Approximate values: calculated results with some random noise added.

For Al on Si's site next to Sn on Si's site in diamond cubic Si (Fd-3m) (remark: Al_Si–Sn_Si(0) may not be converged), we find the approximate HSE06 hybrid DFT pairing energy (Al(Si) (q = -1) + Sn(Si) (q = 0) + h⁺ ⇌ (Al(Si)-Sn(Si)) (q = 0), positive if bound) to be about 0.2 eV.
Checked the approximate HSE06 hybrid DFT dopant energy at the interface relative to that in bulk InP for S in place of As or P at the interface of In0.5Ga0.5As on InP(001) (1.43×10¹⁴ per cm²) and got -0.03 eV.
Entry for a nearest-neighbor Sn(Hf)–V(Hf) pair in monoclinic HfO2 (remark: Sn_Hf–v_Hf(-4) may not be converged; Sn_Hf–v_Hf can rearrange into a lower defect): approximate HSE06 hybrid DFT metastable (-3/-4) transition level below the conduction band = about 3.39 eV.
In the approximate r2SCAN+rVV10 with HSE06 band edges description of silicon disulfide (100)/cadmium telluride (111)B, the valence-band edge of the film above that of the substrate is about -1.91 eV.
The approximate HSE06 hybrid DFT value of the metastable (-1/-2) double acceptor level below the conduction band for a nearest-neighbor Ga(Zr)–Ga(Zr) pair in m-O2Zr is about 4.6 eV.
The approximate r2SCAN+rVV10 with HSE06 band edges functional places the φBn for titanium(0001)/monolayer molybdenum diselenide (remark: this method failed a lab check: a barrier's change between two contacts, against spectra) at 0.5 eV.
For the copper–vacancy pair moving on the cadmium sublattice in CdTe (charge state -2, unpaired electrons: 1), approximate HSE06 hybrid DFT gives the highest saddle-point energy for solute jumps as 1.04 eV.
For Na on Zn's site next to Na on Zn's site in zinc-blende ZnS (F-43m), the approximate HSE06 hybrid DFT pairing energy (neutral defects, positive if bound) is 1.5 eV.
The predicted ΔG_seg (bulk → GB) for W in Ag at 450 K, using approximate r2SCAN meta-GGA, is about -0.2 eV.
The short answer is that the approximate r2SCAN meta-GGA solute segregation energy ΔE_seg referenced to a bulk-like site in Si for Mg substituting for Ge or Si at the Ge/Si(110) heterointerface (0.8×10¹⁴ per cm²) is -1.0 eV.
The predicted upper-bound estimate of the three-dimensional migration energy barrier for the palladium–vacancy pair moving on the titanium sublattice in hcp Ti, using approximate r2SCAN meta-GGA, is 1.0 eV.
If approximate r2SCAN meta-GGA is used for Pt3Ni on amorphous Al2O3 (remark: a learned potential made the glass), the resulting work of adhesion Wad for rigid separation is 1.76 J/m².
If approximate HSE06 hybrid DFT is used for a nearest-neighbor Hf(Si)–V(Si) pair in alpha-quartz O2Si (remark: the host may rearrange around Hf_Si–v_Si(-1); Hf_Si–v_Si can rearrange into a lower defect), the resulting pairing energy (Fermi energy at mid-gap, positive if bound) is about 3.3 eV.
According to approximate r2SCAN+rVV10 with HSE06 band edges, the φBn for a tungsten carbide (10-10)/zinc orthostannate (010) [spinel (110)] stack (remark: this method failed a lab check: a barrier's change between two metals on one substrate) equals about 0.14 eV.
